Estimates for ideal, clean interfaces

Crystal  Theory  Remark  Result
film of vanadium (110) on vanadium monoboride (111)  ML-predicted r2SCAN+rVV10  this method has passed no lab check, and failed one on pairs that react  work of separation (WoS) 5.4 J/m2
Pm-3n Mo3Ga(100) on I4/mmm Ca4Bi2O(001)  ML-predicted r2SCAN+rVV10  this method failed a lab check: work of separation  work of interfacial separation 2.08 J/m2
cubic NiMnSb (111) with a D019 trititanium aluminide (10-10) overlayer  ML-predicted r2SCAN+rVV10  -  work of interfacial separation 3.61 J/m2
cubic yttrium dihydride (111) with a cubic LuMg (110) overlayer  ML-predicted r2SCAN+rVV10  -  work of interfacial separation 1.59 J/m2
Pm-3m MgAg(110) on I-43d Cu15Si4(100)  ML-predicted r2SCAN+rVV10  -  work of interfacial separation 2.44 J/m2
P4/mmm MnPd(110) on F-43m GaAs(111)A  ML-predicted r2SCAN+rVV10  this method failed a lab check: work of separation  work of interfacial separation 1.9 J/m2
cubic AuZn (111) with a ζ-Fe2N-type divanadium carbide (010) overlayer  ML-predicted r2SCAN+rVV10  -  work of interfacial separation 3.14 J/m2
monoclinic arsenic trisulfide (010) with a hexagonal niobium nitride (10-10) overlayer  ML-predicted r2SCAN+rVV10  this method failed a lab check: work of separation  work of interfacial separation 0.3 J/m2
monoclinic ditellurium pentoxide (100) with a tetragonal NbPd3 (112) overlayer  ML-predicted r2SCAN+rVV10  this method failed a lab check: work of separation  work of interfacial separation 2.9 J/m2
α-GaGeTe (0001) with a hexagonal Ta2GaC (0001) overlayer  ML-predicted r2SCAN+rVV10  this method failed a lab check: work of separation  work of interfacial separation 1.34 J/m2
I41md NbAs(001) on Cc Ga2S3(010)  ML-predicted r2SCAN+rVV10  this method failed a lab check: work of separation  work of interfacial separation 1.86 J/m2
cubic barium fluoride (110) with a cubic FeNi3 (111) overlayer  ML-predicted r2SCAN+rVV10  this method failed a lab check: work of separation  work of interfacial separation 0.6 J/m2
tetragonal zinc germanium arsenide (101) with a cubic zinc selenide (110) overlayer  ML-predicted r2SCAN+rVV10  -  work of interfacial separation 0.65 J/m2
hexagonal holmium (10-11) with a hexagonal AuSn (0001) overlayer  ML-predicted r2SCAN+rVV10  -  work of interfacial separation 3.24 J/m2
pyrite-type palladium diantimonide (111) with a cubic ZrRh3 (111) overlayer  ML-predicted r2SCAN+rVV10  -  work of interfacial separation 2.96 J/m2
cubic rubidium hexachlorostannate (110) with a cubic yttrium hexaboride (110) overlayer  ML-predicted r2SCAN+rVV10  this method failed a lab check: work of separation  work of interfacial separation 1.3 J/m2
Pm-3m MgAu(111) on I41/amd TaBO4(110)  ML-predicted r2SCAN+rVV10  this method failed a lab check: work of separation  work of interfacial separation 1.26 J/m2
Pm-3m ZrIr3(111) on P4/mmm Ca3BN3(110)  ML-predicted r2SCAN+rVV10  this method failed a lab check: work of separation  work of interfacial separation 2.14 J/m2
orthorhombic platinum dioxide (010) with a cubic lutetium monosulfide (100) overlayer  ML-predicted r2SCAN+rVV10  this method failed a lab check: work of separation  work of interfacial separation 5.03 J/m2
cubic cesium fluoride (100) with a cubic cobalt monosilicide (100) overlayer  ML-predicted r2SCAN+rVV10  this method failed a lab check: work of separation  work of interfacial separation 0.5 J/m2
cubic strontium chloride (110) with a cubic cobalt monosilicide (110) overlayer  ML-predicted r2SCAN+rVV10  this method failed a lab check: work of separation  work of interfacial separation 0.37 J/m2
orthorhombic barium carbonate (001) with a trigonal strontium metaantimonate (11-20) overlayer  ML-predicted r2SCAN+rVV10  -  work of interfacial separation 0.55 J/m2
rhombohedral diyttrium carbide (0001) with an orthorhombic YGe (111) overlayer  ML-predicted r2SCAN+rVV10  -  work of interfacial separation 1.97 J/m2
P63/mmc Ti(10-10) on I4/mcm Pt3Ge(211)  ML-predicted r2SCAN+rVV10  -  work of interfacial separation 5.74 J/m2
trigonal Sb2Te (0001) with a hexagonal Ta5N6 (0001) overlayer  ML-predicted r2SCAN+rVV10  -  work of interfacial separation 1.84 J/m2
hexagonal Nb4AlC3 (0001) with a tantalum nitride (10-11) (P-6m2) overlayer  ML-predicted r2SCAN+rVV10  -  work of interfacial separation 4.64 J/m2
Fm-3m YB12(100) on Pm-3m NdHg(110)  ML-predicted r2SCAN+rVV10  -  work of interfacial separation 2.63 J/m2
body-centered cubic sodium (111) with a cubic Laves phase MgCu2 (100) overlayer  ML-predicted r2SCAN+rVV10  -  work of interfacial separation 1.29 J/m2
hexagonal Nb2AlC (0001) with a cubic LiZn (111) overlayer  ML-predicted r2SCAN+rVV10  -  work of interfacial separation 2.59 J/m2
cubic lanthanum monosulfide (100) with a tetragonal CuAu (101) overlayer  ML-predicted r2SCAN+rVV10  -  work of interfacial separation 1.85 J/m2
P6/mmm YB2(11-20) on Pnma LaRhO3(100)  ML-predicted r2SCAN+rVV10  this method failed a lab check: work of separation  work of interfacial separation 4.34 J/m2
cubic gallium nitride (110) with a ζ-Fe2N-type divanadium carbide (010) overlayer  ML-predicted r2SCAN+rVV10  this method failed a lab check: work of separation  work of interfacial separation 3.52 J/m2